Estimated by a model fitted to DFT

According to ML-HSE, W on Hf's site next to interstitial vanadium (V, which isn't a vacancy) in HfO2 (Pca21) (remark: shallow levels aren't counted) has a trap level E_t − E_v (+4/+5) of 2.25 eV.
According to surrogate HSE06, Mn at an interstitial site paired with substitutional As on the Si site at nearest-neighbour distance in 4H-SiC has an energy released by the reaction As_Si(+1) + Mn_i(+2) → As_Si–Mn_i(+3) of -1.05 eV.
At the ML-HSE06 level, a single N interstitial with Sb substituting for Al as its nearest neighbour in alpha-Al2O3 (R-3c) shows a neutral complex dissociation energy of 2.12 eV.
According to estimated HSE06, the 1NN complex of the C-on-Ga substitution with a single Ta atom replacing Ga in wurtzite GaN has a reaction energy gain for C_Ga(+1) + Ta_Ga(0) → C_Ga–Ta_Ga(+1) of 0.94 eV.